| Crystal | Space group | Case | Theory | γ_surf [J/m^2] |
|---|---|---|---|---|
| Mo3Te4 | Pm | (001) surface | ML-DFT-r2SCAN | 0.08 |
| cubic ZnGa4 | Im-3m | (1 1 0) slab | ML-DFT-r2SCAN | 0.47 |
| orthorhombic In2O3 (diindium trioxide) | Pnnm | (1 0 0) slab | ML-DFT-r2SCAN | 1.19 |
| tetragonal La2MgAu4Si3 | P-4m2 | (1 1 2) slab | ML-DFT-r2SCAN | 1.04 |
| hexagonal LaCd3 | P63/mmc | (21-30) slab | ML-DFT-r2SCAN | 0.82 |
| monoclinic Tb(SH)S | P21/m | (1 0 -2) slab | ML-DFT-r2SCAN | 0.35 |
| orthorhombic Hg3In4Se | Cmmm | (2 0 1) slab | ML-r²SCAN+rVV10 | 0.48 |
| monoclinic Mg2Ge5N8 | P21/m | (1 0 0) slab | ML-DFT-r2SCAN | 1.31 |